Estimates, from a fitted model

# ML-estimated elastic modulus [gigapascals]
Rb6CaO4 | 33.3
Pd4Sb11.04Sn0.96 | 86
Na2Mg2S3O12 | 86
C2Fe3 | 252
Zn3Bi2 | 40.1
Co0.8Ir0.2Si2 | 184
YSi3 | 134
Dy3Nb0.49Ta0.51O7 | 201